Estimated by a model fitted to DFT

With surrogate HSE06, we obtain for interstitial zirconium (Zr_i) diffusion in tetragonal SnO (charge state +4) a migration barrier of 1.28 eV.

Calculations on a fluorine–titanium defect pair (F_Si–Ti_C) in 4H-SiC (No. 186) with ML-HSE06 yield a pairing energy (E_F at the CBM, energy cost of separating the pair) of 3.44 eV.